Learned estimates of DFT results:

Crystal & Symmetry & Functional & Result \\
\hline
Li3Y2MnOs2Pt2 & C2 & ML-r2SCAN & hydrostatic bulk modulus 105 GPa \\
La3CoGa3Ge2 & P-62m & ML-r2SCAN & hydrostatic bulk modulus 69 GPa \\
GdNi4Cd & F-43m & ML-r2SCAN & permittivity at 633 nm (ε2) 20 \\
ScRh2Zn2 & P4/nmm & ML-r2SCAN & reflectance (550 nm) 55 % \\